ML estimates for possibly hypothetical materials

At the ML-r²SCAN+rVV10 level, rhombohedral Sn3CoF3 [R3m] shows an effective hole mass of 1.84 m_e.
At the ML-r²SCAN and r²SCAN+rVV10 level, orthorhombic ZnTmRbS3 [Cmcm] shows a static dielectric constant κ of 10.1.
According to ML-r²SCAN, cubic Hf2Sc6C [Fm-3m] has an estimated energy gap of 0.00 eV.
According to ML-DD-RSH-CAM, interstitial As in monoclinic GaAsO4 [P2/c] (remark: further charges may be stable) has a (-1/0) defect level above the top of the valence band of 5.52 eV.
According to ML-r²SCAN, HfGaBPbS5O5 [Pnma] has a clamped-ion dielectric permittivity ε(∞) of 4.80.
According to ML-r²SCAN, the (20-21) surface of hexagonal Ru3ThP2 [P6/mmm] has a vacuum work function of 4.05 eV.
At the ML-HSE06 + SOC level, the In0.9375Al0.0625As0.5P0.5/InP heterojunction, (001) orientation, at the in-plane lattice constant of InP (remark: this method failed a lab check) shows a conduction band discontinuity ΔEc (positive if higher in InP) of 0.15 eV.
At the ML-r²SCAN+rVV10 with HSE06 band edges level, rhombohedral KNdTe2(0001) covered by cubic FeCo(110) (remark: this method failed a lab check; 4f levels left out) shows a Schottky barrier height for electrons of 1.75 eV.
According to ML-HSE, Cu2BS3 [Cc] has an estimated energy gap of 0.00 eV.
At the ML-r²SCAN+rVV10 with HSE06 band edges level, CaTiO3(001) with a Sc(0001) overlayer shows a Schottky barrier height for electrons of -0.05 eV.
At the ML-r²SCAN level, BaRa2Sn6O9 [P21/c] shows a r2SCAN high-frequency relative permittivity of 5.12.
According to ML-r²SCAN, Co and Cu on each other's sites in orthorhombic CoCu2O4 [Imm2] (charge: 0) has a site-exchange energy for two neighboring atoms of 0.10 eV.
According to ML-r²SCAN+rVV10 with HSE06 band edges, the CoSi2(111)/1L-PtTe2 junction (remark: this method failed a lab check) has a Schottky barrier height for electrons of 0.87 eV.
According to ML-r²SCAN+rVV10, cubic Fe(110) grown on cubic TmIn3(111) (remark: this method failed a lab check) has a work per unit area to separate the interface into two free surfaces of 2.89 J/m2.
At the ML-r²SCAN+rVV10 level, amorphous Al48Si33K15N4 oxide (remark: a learned potential made the glass) shows a mass density of 2.50 g/cm3.
At the ML-r²SCAN level, the MoTl/SiO2 interface (remark: a learned potential made the glass) shows a W_sep (unrelaxed) of 0.14 J/m2.
At the ML-r²SCAN+rVV10 level, rhombohedral CrBiBPTe6 [R3] (300 K) shows an isotopically pure lattice thermal conductivity of 2.72 W/m-K.
According to ML-r²SCAN, monoclinic Ga2PdSe4 [P2_1/c] has a r2SCAN high-frequency relative permittivity of 7.81.
At the ML-r²SCAN level, monoclinic Bi2Sn3In7 [P2/m] shows a formation energy per atom of 0.08 eV per atom.
At the ML-GGA-PBEsol level, triclinic Ir2Cu2CoV5 [P1] shows a shear modulus μ of 90 GPa.
According to ML-r²SCAN+rVV10 with HSE06 band edges, AgMg(110) on NaF(110) (rock salt structure) has a Schottky barrier height for electrons of 2.00 eV.
At the ML-r²SCAN+rVV10 level, LiTaO3(10−10) with a Li(110) overlayer (remark: this method failed a lab check) shows a reversible work per unit area to separate the interface into two free surfaces of 1.36 J/m2.
According to ML-r²SCAN, glassy Ni75Pt11W14 (remark: a learned potential made the glass) has a formation energy of 0.10 eV per atom.
According to ML-r²SCAN+rVV10 with HSE06 band edges, YTaO4(010) with an Ir(111) overlayer has a Schottky barrier height for electrons of 1.60 eV.